Estimated by a model fitted to DFT

* R-3m As(0001) on P41212 TeO2(110): ML-r2SCAN+rVV10 (remark: this method failed a lab check: work of separation) work of interfacial separation 0.26 J m-2
* Pmmn Cu3Al (100)/R-3c NaNO3 (0001) interface: ML-r2SCAN+rVV10 (remark: this method failed a lab check: work of separation) work of interfacial separation 1.17 J m-2